Values estimated by a neural network for materials that may not exist (not first-principles results).

compound	symmetry	system	theory	remark	result
Mg2SnCl6	Cm	-	ML-r²SCAN and r²SCAN+rVV10	-	static k value 12.0
Zr5Si3 on 6H-SiC(0001)	-	-	ML-r2SCAN meta-GGA	-	areal energy density of the interface 1.83 J/m^2
NiAuO2 (nickel gold oxide)	#166	-	ML-r²SCAN+U	-	formation energy per atom -0.75 eV atom⁻¹
ordered CaZn1.5Cd0.5Ga2	#115	-	ML-r2SCAN meta-GGA	-	estimated electronic band gap 0.00 eV
Cs4 Ge1 Mg2 O8 Pb1	#1	(01-1) surface plane, from the bulk band edges	ML-HSE06 hybrid DFT	-	ionisation energy 4.88 eV
F1 S1 Y1	#129	hydrogen at an interstitial site (H_{i})	ML-HSE06 hybrid DFT	further charges may be stable	(+1/0) charge transition level above the VBM 2.27 eV
a-La0.58Si0.18Al0.14Zr0.1Ox	-	-	ML-r²SCAN+rVV10	a learned potential made the glass	formation energy relative to the pure elements -3.57 eV atom⁻¹
SnRh4S8	F-43m	-	ML-r²SCAN+U and PBEsol+U	-	static k value 14.8